Estimates, from a fitted model

# ML-estimated formation enthalpy [eV/atom]; ML-estimated average atomic volume [Å³ per atom]; ML-estimated highest phonon frequency [cm^-1]
IrAg$_2$: 0.24 15.88 186
CaBTe$_3$: -0.62 28.9 721
Na2PtC2O6: -1.5 12.35 1471
YFe: -0.05 20.6 217
PZn$_2$ClO$_7$: -1.5 12.76 1315
Sn$_2$SeI$_2$: -0.43 33.9 156
CaPd$_3$: -0.54 17.01 218
F$_4$RbYb: -3.9 16.49 457
nickel dihydride: 0.01 5.85 1176
praseodymium borate: -3.4 12.10 1273
NaCeRb$_2$Cl$_6$: -2.4 31.6 259
LuNi$_2$H: -0.47 11.88 807
Mn4Pb (P63/mmc): 0.04 16.00 235
BaPdO$_3$: -1.7 14.45 588
cesium nitrite (Imm2): -1.0 21.5 1341
Li$_2$CoF$_6$: -2.4 10.27 656